| Compound | Symmetry | Case | Theory | Remark | Result |
|---|---|---|---|---|---|
| C11H6Au2FN | No. 2 | - | ML-r2SCAN+rVV10 | - | electron effective mass 1.92 mₑ |
| interface of gallium arsenide with Al0.8125Ga0.1875As0.8125P0.1875, pseudomorphic on InP(001) | - | - | ML-HSE06 + spin-orbit coupling | this method failed a lab check | VBM of GaAs relative to Al0.8125Ga0.1875As0.8125P0.1875 0.50 eV |
| La5Ce2BCl12 | No. 2 | - | ML-HSE06 hybrid DFT | - | estimated band gap 0.65 eV |
| aluminum vanadium oxide AlVO3 | No. 11 | calculated at 300 K | ML-r2SCAN+U | - | isotopically pure lattice thermal conductivity 27.9 W/m·K |
| yttrium sulfide Y5S7 | No. 12 | - | ML-r2SCAN meta-GGA | - | shear modulus G 41.3 GPa |
| ML molybdenum diselenide contacted by ruthenium dioxide (110) | - | - | ML-r2SCAN+rVV10 with HSE06 band edges | this method failed a lab check | n-SBH 1.40 eV |
| non-crystalline Hf29Ga7Ge50As14 (at.%) | - | - | ML-r2SCAN+rVV10 | a learned potential made the glass | formation energy E_f -0.32 eV per atom |
| amorphous Cu43Hf32Y25 oxide | - | - | ML-r2SCAN+rVV10 | a learned potential made the glass | formation energy E_f -2.94 eV per atom |